ZnO (101̄0) contacted by PdGe by ML-r2SCAN meta-GGA → interfacial energy per unit area (γ_int) 1.26 J/m²
AlN (101̄0) contacted by Zr₃Au by ML-r2SCAN meta-GGA → interfacial energy per unit area (γ_int) 1.43 J/m²
hexagonal Nb₄GaC₃ (P6₃/mmc), v_Ga migration, path: the easiest by ML-r2SCAN on a learned potential's paths → migration barrier 0.73 eV
AsSe₃ glass by ML-r2SCAN+rVV10 (remark: a learned potential made the glass) → Young's modulus (Y) 13.3 GPa
monolayer WSe2 on TaN(100) by ML-r2SCAN+rVV10 → unrelaxed work of separation W_sep 1.13 J/m²
(100)-oriented cubic MgSe surface (F4̄3m) by an ML model of the study of adsorption in HSE06+D4 (starting from r2SCAN's structures) → HSE06-D4 adsorption energy of CO -0.27 eV
interface of KNbO₃ with LaSc₀.₅Lu₀.₅O₃ on Ca₀.₅Sr₀.₅Sn₀.₂₅Ge₀.₇₅O₃(001) by an ML model of a dielectric-dependent hybrid + spin-orbit coupling (remark: this method failed a lab check) → CBM of the second layer relative to the first layer 3.74 eV
TiAuZnGa (Pmmm) by ML-r2SCAN meta-GGA → compression modulus 130 GPa
La6Cu3N2 (I4/mmm) by ML-r2SCAN meta-GGA → intraband plasma frequency 2.84 eV
triclinic Ca₂Al₄InSe₉ (P1) by ML-r2SCAN+rVV10 → compression modulus 34.0 GPa
interface of In₀.₈₁₂₅Al₀.₁₈₇₅As₀.₅P₀.₅ with InSb on In₀.₃₇₅Ga₀.₆₂₅As(001) by ML-HSE06 + spin-orbit coupling (remark: this method failed a lab check) → CBM of the second layer relative to the first layer -0.01 eV
Si₂₁.₄Ti₅.₉Y₃.₈Al₃.₅O₆₅.₅ glass by ML-r2SCAN+rVV10 (remark: a learned potential made the glass) → density ρ 2.86 g/cm3
orthorhombic Ba₂Ni₆GeB (Amm2) by ML-r2SCAN meta-GGA → E_f -0.18 eV atom⁻¹
orthorhombic ScPaFeMoO₈ (Cmmm) by ML-r2SCAN meta-GGA → hole effective mass mh* 10.1 mₑ
HgZn2Be2S5 (C2), temperature: 300 by ML-r2SCAN+rVV10 → isotopically pure average lattice thermal conductivity at room temperature (r2SCAN, BTE) 4.8 W/mK
In6Ga2Sn (C2/m) by ML-r2SCAN meta-GGA → intraband plasma frequency 7.42 eV